Estimated by a model fitted to DFT

Q: What does ML-r²SCAN+rVV10 give for Bi3Se4(0001)/rhenium(10-10)?
A: The work of separation is 2.7 J/m^2.

Task: estimate the ML-r²SCAN+rVV10 result for ZrIr3(100)/HfRu(111).
Answer: work of separation 5 J/m^2